Surrogate-model predictions

Within ML-DFT-HSE06, Ni interstitial migration in 4H-SiC (2+ charge state) is found to have a migration barrier of 2.23 eV.